Estimates from a network trained on simulations (not first-principles results).

[ML-r2SCAN meta-GGA] Zr3Au/AlP(110) metal-semiconductor junction: interface energy E_int = 0.00 J/m^2
[ML-r2SCAN meta-GGA] HfN on CdS(000-1): interface energy E_int = 0.16 J/m^2
[ML-r2SCAN meta-GGA] V3Pt/AlP(001) metal-semiconductor junction: interface energy E_int = 1.00 J/m^2
[ML-r2SCAN meta-GGA] IrSn on 6H-SiC(000-1): interface energy E_int = 1.13 J/m^2
[ML-r2SCAN meta-GGA] Ni2P on InP(001): interface energy E_int = 0.85 J/m^2
[ML-r2SCAN meta-GGA] V3B2 on AlGaN2(10-10): interface energy E_int = 2.14 J/m^2
[ML-r2SCAN meta-GGA] NiSi2 on ZnO(000-1): interface energy E_int = -1.37 J/m^2
[ML-r2SCAN meta-GGA] BeCo/AlGaN2(10-10) metal-semiconductor junction: interface energy E_int = 1.68 J/m^2
[ML-r2SCAN meta-GGA] Nb3Ge/InGaP2(001) metal-semiconductor junction: interface energy E_int = -0.10 J/m^2
[ML-r2SCAN meta-GGA] Hf3Si2/AlN(000-1) metal-semiconductor junction: interface energy E_int = 2.23 J/m^2
[ML-r2SCAN meta-GGA] MoB on CdS(10-10): interface energy E_int = 1.75 J/m^2
[ML-r2SCAN meta-GGA] Ta5Si3/BP(001) metal-semiconductor junction: interface energy E_int = 1.80 J/m^2
[ML-r2SCAN meta-GGA] MoB/Cd2SeTe(001) metal-semiconductor junction: interface energy E_int = 1.83 J/m^2
[ML-r2SCAN meta-GGA] ErBi/AlGaN2(0001) metal-semiconductor junction: interface energy E_int = 0.48 J/m^2
[ML-r2SCAN meta-GGA] Ni3Ge/InAlP2(001) metal-semiconductor junction: interface energy E_int = 0.75 J/m^2
[ML-r2SCAN meta-GGA] PtIn2/AlSb(110) metal-semiconductor junction: interface energy E_int = 0.56 J/m^2
[ML-r2SCAN meta-GGA] MgPd on GaAs(001): interface energy E_int = 0.73 J/m^2
[ML-r2SCAN meta-GGA] Re/Si(111) metal-semiconductor junction: interface energy E_int = 0.86 J/m^2
[ML-r2SCAN meta-GGA] Pd2Ga/GaSb(100) metal-semiconductor junction: interface energy E_int = 0.57 J/m^2
[ML-r2SCAN meta-GGA] Zr3Ir on BP(001): interface energy E_int = 0.19 J/m^2
[ML-r2SCAN meta-GGA] TaRh3/BP(001) metal-semiconductor junction: interface energy E_int = 1.33 J/m^2
[ML-r2SCAN meta-GGA] Ni2Si on InP(110): interface energy E_int = 1.30 J/m^2
[ML-r2SCAN meta-GGA] AuZn/In2AsP(001) metal-semiconductor junction: interface energy E_int = 0.59 J/m^2
[ML-r2SCAN meta-GGA] MgRh/BAs(110) metal-semiconductor junction: interface energy E_int = 0.58 J/m^2
[ML-r2SCAN meta-GGA] AuAl2/InP(100) metal-semiconductor junction: interface energy E_int = 0.75 J/m^2
[ML-r2SCAN meta-GGA] CaSi2/F-terminated diamond(111) metal-semiconductor junction: interface energy E_int = -5.91 J/m^2
[ML-r2SCAN meta-GGA] WNi4/diamond(111) metal-semiconductor junction: interface energy E_int = 3.32 J/m^2
[ML-r2SCAN meta-GGA] ScNi2Ga/Ge(100) metal-semiconductor junction: interface energy E_int = 0.16 J/m^2
[ML-r2SCAN meta-GGA] ScGa2/Cd2SeTe(001) metal-semiconductor junction: interface energy E_int = -0.02 J/m^2
[ML-r2SCAN meta-GGA] Mo2C/InAs(100) metal-semiconductor junction: interface energy E_int = 1.53 J/m^2
[ML-r2SCAN meta-GGA] α-FeSi2/Ga2AsSb(110) metal-semiconductor junction: interface energy E_int = 1.64 J/m^2
[ML-r2SCAN meta-GGA] Nb5Si3 on 3C-SiC(110): interface energy E_int = 2.61 J/m^2